1. YTiCr [Imma]: ML-r²SCAN magnon bandwidth 330 meV
2. La4In3Zn [P4/mmm]: ML-r²SCAN interband part of Im ε(ω) at a photon energy of 0.75 eV 33.7
3. SrMg4Pd [Cmcm]: ML-r²SCAN luminous transmittance T_lum for a 10 nm thin film 39.2 %
4. Cs2LiVF6 [C2/m]: ML-r2SCAN+U hole effective mass along the c axis 28.6 m0
5. Mg4SSe3 [Pmm2], Cr on Mg's site, in the growth that favours it most: ML-r2SCAN+rVV10 with HSE06 band edges (remark: further charges may be stable) formation energy at the VBM for charge state 0 0.91 eV
6. YPt2Zn [Pnma]: ML-r²SCAN bare conduction-electron plasma energy Ep 3.91 eV
7. Rb2NiPd3F12 [C2/m]: ML-r2SCAN+U shifted to the HSE06 gap absorption threshold for vertical transitions at α = 10 μm⁻¹ 2.75 eV
8. Fr2YbRh2O4F8 [Cc]: ML-r²SCAN phonon free energy at 600 K -113 meV atom⁻¹